Q: What does ML-DFT-r2SCAN give for Ni$_{3}$Pt$_{2}$Zn$_{3}$ in Pmmm, orthorhombic?
A: The ΔE$_{f}$ is -0.32 eV/atom.

Q: What does ML-HSE06 + spin-orbit coupling give for the AlAsSb (87.5% Sb)/Hg$_{0.3125}$Zn$_{0.6875}$Se$_{0.125}$Te$_{0.875}$ heterojunction, coherently strained to (001)-oriented GaSb (remark: this method failed a lab check)?
A: The valence-band edge of AlAs$_{0.125}$Sb$_{0.875}$ above that of Hg$_{0.3125}$Zn$_{0.6875}$Se$_{0.125}$Te$_{0.875}$ is 0.08 eV.

Q: What does ML-DFT-r2SCAN give for La$_{2}$Ag$_{3}$Ga$_{4}$Al in P$\bar{4}$m2, tetragonal?
A: The intraband plasma frequency is 4.59 eV.

Task: estimate the ML-r2SCAN+U result for the neutral $\mathrm{V_{O}}$ defect in MgGa$_{4}$O$_{8}$ in R$\bar{3}$m, rhombohedral (in the oxygen-rich limit).
Answer: E$_{form}$ -0.23 eV

Q: What does ML-r2SCAN+rVV10 give for cubic ScSe (100) on top of fluorite-type PrH$_{2}$ (111) (remark: this method failed a lab check)?
A: The work of separation is 1.00 J/m2.

Q: What does ML-DFT-r2SCAN give for the (40$\bar{1}$) surface plane of Au$_{2}$HfSe$_{3}$ in C2/m, monoclinic?
A: The surface energy σ is 0.23 J/m2.

Q: What does ML-DFT-r2SCAN give for TaSi$_{2}$Ni$_{2}$Sn in P$\bar{3}$m1, trigonal?
A: The ΔE$_{f}$ is -0.33 eV/atom.

Q: What does ML-r2SCAN+rVV10 give for amorphous Se72Ga16Sr6Zn6 oxide (remark: a learned potential made the glass)?
A: The Young's modulus is 40.9 GPa.

Q: What does ML-r2SCAN+rVV10 with HSE06 band edges give for a film of CsCl-type PrCd (100) on zircon-type HfSiO$_{4}$ (110) (remark: this method failed a lab check; 4f levels left out)?
A: The electron injection barrier is 1.61 eV.

Q: What does ML-r2SCAN+rVV10 give for the (223) surface plane of SrLa$_{3}$ReSi$_{5}$O$_{18}$ in P1, triclinic?
A: The ionization potential is 4.83 eV.

Task: estimate the ML-HSE06 + spin-orbit coupling result for the In$_{0.5}$Al$_{0.0625}$Ga$_{0.4375}$As/Al$_{0.6875}$Ga$_{0.3125}$As$_{0.5}$Sb$_{0.5}$ heterojunction, coherently strained to (001)-oriented GaSb (remark: this method failed a lab check).
Answer: valence-band edge of In$_{0.5}$Al$_{0.0625}$Ga$_{0.4375}$As above that of Al$_{0.6875}$Ga$_{0.3125}$As$_{0.5}$Sb$_{0.5}$ -0.01 eV

Task: estimate the ML-r2SCAN with HSE06 band edges result for the $\mathrm{As_{Se}}$ defect in CuBSe$_{2}$ in Pna2$_{1}$, orthorhombic (remark: further charges may be stable).
Answer: trap level E$_{t}$ − E$_{v}$ (0/−) 0.50 eV

Q: What does ML-r2SCAN+rVV10 give for Rb$_{6}$Ce$_{3}$Np$_{3}$Zn$_{2}$Hg$_{4}$S$_{18}$ in P$\bar{1}$, triclinic?
A: The hole effective mass m$_{p}$* is 24.1 m_e.

Task: estimate the ML-DFT-r2SCAN result for InTeBr in P2$_{1}$/c, monoclinic.
Answer: ε(0) 9.9

Q: What does ML-DFT-r2SCAN give for a ZrPt$_{3}$/AlGaAs$_{2}$ (001) Schottky junction?
A: The γ$_{int}$ is 0.81 J/m2.

Q: What does ML-DFT-r2SCAN give for amorphous SiO2/HfO2 with an oxide layer of 75% Pm and 25% Nb (remark: a learned potential made the glass; this method failed a lab check; the HfO2 is largely crystalline)?
A: The threshold-voltage change (ΔV$_{TH}$) is -0.404 V.

Q: What does ML-DFT-r2SCAN give for YCaAg$_{2}$Si$_{4}$ in Amm2, orthorhombic?
A: The ΔE$_{f}$ is -0.39 eV/atom.

Q: What does ML-DFT-HSE06 give for Sn$_{2}$HgSiS$_{4}$ in I$\bar{4}$2m, tetragonal?
A: The predicted band-gap energy is 0.89 eV.

Q: What does ML-DFT-r2SCAN give for a neutral Pt vacancy in LaPd3Pt2 in P-1 (Pt-rich)?
A: The E$_{form}$ is 1.25 eV.

Q: What does ML-r2SCAN+rVV10 with HSE06 band edges give for antifluorite Mg$_{2}$Si (110) covered by rhombohedral CrGeTe$_{3}$ (0001)?
A: The valence-band edge of CrGeTe$_{3}$ above that of Mg$_{2}$Si is -0.25 eV.

Q: What does ML-r2SCAN with HSE06 band edges give for a TiPt$_{3}$/ZnO (10$\bar{1}$0) Schottky junction (remark: this method failed a lab check)?
A: The electron injection barrier is -0.08 eV.

Task: estimate the ML model of a dielectric-dependent hybrid + spin-orbit coupling result for the SrZrO$_{3}$/Ba$_{0.5}$Sr$_{0.5}$HfO$_{3}$ heterojunction, coherently strained to (001)-oriented GdScO$_{3}$ (remark: this method failed a lab check).
Answer: conduction-band edge of Ba$_{0.5}$Sr$_{0.5}$HfO$_{3}$ above that of SrZrO$_{3}$ 0.10 eV

Q: What does ML-DFT-r2SCAN give for a-SiO$_{2}$/(Ce,Hg)O$_{x}$/a-HfO$_{2}$ (Ce:Hg = 75:25 in the interlayer) (remark: a learned potential made the glass; this method failed a lab check; the HfO2 is largely crystalline)?
A: The threshold-voltage change (ΔV$_{TH}$) is -0.558 V.

Task: estimate the ML-HSE06 + spin-orbit coupling result for GaAs0.75P0.25/MgS0.875Te0.125 on Ge(110) (remark: this method failed a lab check).
Answer: valence-band edge of GaAs$_{0.75}$P$_{0.25}$ above that of MgS$_{0.875}$Te$_{0.125}$ 1.59 eV